These calculated values have been blurred a little, so none is exact

At the approximate HSE06 hybrid DFT level, Ge on the Zr site paired with N on the O site (Ge_Zr–N_O) in monoclinic ZrO2 (space group P21/c) (remark: the host may rearrange around N_O(+3)) shows a pairing energy for Ge_Zr (q = 0) + N_O (q = +3) → (Ge_Zr-N_O) (q = +3) (energy released on pairing) of 2.48 eV.

According to approximate HSE06 hybrid DFT, Ge at a substitutional site paired with S at a substitutional site (Ge_Si–S_Si) in Si has a trap level E_t − E_v (2+/+) of -0.14 eV.

According to approximate r2SCAN meta-GGA, diffusion of C-site O via C vacancies in C (space group Fd-3m) (diamond-cubic, -1 charge state, unpaired electrons: 3) (remark: The lowest form's or the saddle's largest moves, in the smaller cell and then in HSE06, add up to over 0.8 Å, so HSE06's value is less sure; If the spin changes on the way, to 1 unpaired electrons, the barrier in r2SCAN could be as low as 4.81 eV; If the spin changes on the way, to 1 unpaired electrons, the barrier in HSE06 could be as low as 5.16 eV) has a barrier to long-range migration in three dimensions of 4.98 eV.

At the approximate HSE06 hybrid DFT level, a missing O atom paired with the H interstitial (v_O–H_i) in zircon-type HfSiO4 shows a pairing energy for neutral defects (energy released on pairing) of 2.16 eV.

At the approximate HSE06 hybrid DFT level, Nb on the Ti site paired with a missing Ti atom (Nb_Ti–v_Ti) in anatase TiO2 (space group I41/amd) (remark: the host may rearrange around Nb_Ti–v_Ti(+2); the host may rearrange around v_Ti(0)) shows a pairing energy for Fermi level at the host's own trapped hole's level (energy released on pairing) of 0.8 eV.

According to approximate r2SCAN meta-GGA, diffusion of interstitial Ti in YF3 (space group Pnma) (orthorhombic, +2 charge state, unpaired electrons: 2) has a [0 1 0] migration barrier of 1.66 eV.

At the approximate HSE06 hybrid DFT level, Al on Ga's site next to B on Ga's site in wurtzite GaN (space group P63mc) shows a pairing energy for neutral defects (energy released on pairing) of -0.02 eV.

According to approximate HSE06 hybrid DFT, S on the O site (S_O) in beta-Ga2O3 (space group C2/m) (remark: S_O(+4) may not be converged; the host may rearrange around S_O(+4)) has a trap level E_t − E_v (4+/2+) of 1.34 eV.

According to approximate HSE06 hybrid DFT, C on the B site paired with Mg on the B site (C_B–Mg_B) in hexagonal BN (remark: C_B–Mg_B(-2) has rearranged away from the named sites) has a pairing energy for n-type limit, E_F = E_c (energy released on pairing) of 1.14 eV.

According to approximate HSE06 hybrid DFT, Ti on the Al site paired with the H interstitial (Ti_Al–H_i) in AlN has a pairing energy for Ti_Al (q = -1) + H_i (q = -1) → (Ti_Al-H_i) (q = -2) (energy released on pairing) of -0.31 eV.

According to approximate HSE06 hybrid DFT, Al on the Zn site paired with a missing S atom (Al_Zn–v_S) in zincblende ZnS (space group F-43m) has a pairing energy for Al_Zn (q = +1) + v_S (q = +2) → (Al_Zn-v_S) (q = +3) (energy released on pairing) of -1.35 eV.

At the approximate HSE06 hybrid DFT level, Mg on the Si site paired with the O interstitial (Mg_Si–O_i) in β-Si3N4 (remark: Mg_Si–O_i can rearrange into a lower defect) shows a pairing energy for Mg_Si (q = -1) + O_i (q = 0) → (Mg_Si-O_i) (q = -1) (energy released on pairing) of 0.8 eV.

According to approximate HSE06 hybrid DFT, Sc on Si's site next to a vacancy of Si in 4H-SiC (space group P63mc) (remark: Sc_Si–v_Si(0) can rearrange into a lower defect; the host may rearrange around Sc_Si–v_Si(0); Sc_Si–v_Si can rearrange into a lower defect; v_Si can rearrange into a lower defect) has a pairing energy for Sc_Si (q = 0) + v_Si (q = 0) → (Sc_Si-v_Si) (q = 0) (energy released on pairing) of 1.1 eV.

At the approximate HSE06 hybrid DFT level, P on Te's site next to a vacancy of Cd in zinc-blende CdTe (space group F-43m) (remark: the host may rearrange around P_Te–v_Cd(+1); the host may rearrange around P_Te–v_Cd(-1); P_Te–v_Cd can rearrange into a lower defect) shows a trap level E_t − E_v (+/-) of 0.61 eV.

At the approximate HSE06 hybrid DFT level, Mg on the In site paired with a missing In atom (Mg_In–v_In) in InP (remark: Mg_In–v_In(0) can rearrange into a lower defect; the host may rearrange around Mg_In–v_In(0); Mg_In–v_In can rearrange into a lower defect) shows a trap level E_t − E_v (0/3-) of 1.13 eV.

At the approximate HSE06 hybrid DFT level, Ca on La's site next to a vacancy of La in rhombohedral LaAlO3 (space group R-3c) (remark: the host may rearrange around Ca_La–v_La(0)) shows a pairing energy for Ca_La (q = 0) + v_La (q = 0) → (Ca_La-v_La) (q = 0) (energy released on pairing) of 1.19 eV.

According to approximate HSE06 hybrid DFT, the H interstitial paired with the H interstitial (H_i–H_i) in zircon-type ZrSiO4 has a pairing energy for H_i (q = -1) + H_i (q = +1) → (H_i-H_i) (q = 0) (energy released on pairing) of 1.53 eV.

At the approximate HSE06 hybrid DFT level, Al on Ge's site next to F on O's site in alpha-quartz GeO2 (space group P3121) (remark: Al_Ge–F_O(-2) is lower with its parts further apart) shows a trap level E_t − E_v (0/2-) of 5.34 eV.

According to approximate HSE06 hybrid DFT, S migration by the interstitial mechanism in HfZrO4 (space group Pc) (ordered ferroelectric, charge +2) has a [1 0 0] migration barrier of 0.93 eV.

According to approximate r2SCAN meta-GGA, diffusion of interstitial Ti in YOF (space group R-3m) (rhombohedral, +4 charge state) (remark: r2SCAN's barrier changed by +0.55 eV from the smaller supercell to the larger, so it may not be converged in the cell's size; In r2SCAN a form with the displaced host atom further from the guest, or the host further rearranged, lies up to 0.8 eV below the lowest compact form; In r2SCAN the search met a form with two or more host atoms on other elements' sites, 3.5 eV under the path's top; The r2SCAN search in 96 sites also met a path whose top is at only about 2.0 eV) has a migration barrier within the (0 0 1) plane of 2.78 eV.

At the approximate HSE06 hybrid DFT level, Ag on Zn's site next to S on O's site in wurtzite ZnO (space group P63mc) shows a pairing energy for Ag_Zn (q = 0) + S_O (q = 0) → (Ag_Zn-S_O) (q = 0) (energy released on pairing) of 0.53 eV.

According to approximate HSE06 hybrid DFT, La on the Hf site paired with Lu on the Hf site (La_Hf–Lu_Hf) in m-HfO2 (remark: the host may rearrange around La_Hf–Lu_Hf(0)) has a pairing energy for La_Hf (q = 0) + Lu_Hf (q = 0) → (La_Hf-Lu_Hf) (q = 0) (energy released on pairing) of 1.04 eV.

At the approximate HSE06 hybrid DFT level, F on O's site next to a vacancy of O in rutile SnO2 (space group P42/mnm) shows a pairing energy for F_O (q = +1) + v_O (q = 0) → (F_O-v_O) (q = +1) (energy released on pairing) of 0.04 eV.

According to approximate r2SCAN meta-GGA, Al migration by the interstitial mechanism in Cu2O (space group Pn-3m) (cuprite, charge +3) (remark: r2SCAN's barrier changed by +0.39 eV from the smaller supercell to the larger, so it may not be converged in the cell's size; The lowest form's or the saddle's largest moves, in the smaller cell and then in HSE06, add up to over 0.8 Å, so HSE06's value is less sure) has a barrier to long-range migration in three dimensions of 0.86 eV.

According to approximate r2SCAN meta-GGA, diffusion of interstitial Ru in La2O3 (space group P-3m1) (hexagonal, +1 charge state, unpaired electrons: 1) has a migration barrier within the (0 0 1) plane of 2.21 eV.

At the approximate HSE06 hybrid DFT level, Al at a substitutional site paired with C at a substitutional site (Al_Ge–C_Ge) in Ge shows a pairing energy for n-type limit, E_F = E_c (energy released on pairing) of 0.95 eV.

According to approximate HSE06 hybrid DFT, C on the Si site paired with a missing Si atom (C_Si–v_Si) in zincblende Si0.5Ge0.5 (space group F-43m) (ordered alloy phase) (remark: C_Si–v_Si(+2) can rearrange into a lower defect; C_Si–v_Si can rearrange into a lower defect; at or just beyond a band edge in HSE06) has a trap level E_t − E_v (2+/+) of 0.49 eV.

At the approximate r2SCAN meta-GGA level, In migration by the vacancy mechanism in CoSi2 (space group Fm-3m) (fluorite-type, on Co's site, paired with a vacancy of Co) shows a barrier to long-range migration in three dimensions of 3.49 eV.

At the approximate HSE06 hybrid DFT level, F on the O site paired with the H interstitial (F_O–H_i) in bixbyite In2O3 shows a pairing energy for F_O (q = +1) + H_i (q = +1) → (F_O-H_i) (q = +2) (energy released on pairing) of -0.2 eV.

At the approximate HSE06 hybrid DFT level, N on S's site next to Re on Mo's site in 2H-MoS2 (space group P63/mmc) (remark: the donor level of Re_Mo is probably too deep) shows a pairing energy for p-type limit, E_F = E_v (energy released on pairing) of 0.55 eV.

At the approximate HSE06 hybrid DFT level, B on the Mg site paired with Ti on the Mg site (B_Mg–Ti_Mg) in MgO (remark: B_Mg–Ti_Mg can rearrange into a lower defect) shows a pairing energy for E_F = E_v + E_g/2 (energy released on pairing) of -0.14 eV.

At the approximate r2SCAN meta-GGA level, diffusion of W-site Mg via W vacancies in W shows a barrier to long-range migration in three dimensions of 1.97 eV.